These calculated values have been blurred a little, so none is exact

The W_Hf-O_i complex in monoclinic HfO2 was studied in approximate HSE06 (remark: the host may rearrange around W_Hf–O_i(-3)), where its fixed-charge binding energy for W_Hf(-1) + O_i(-2) → W_Hf–O_i(-3) equals -0.11 eV.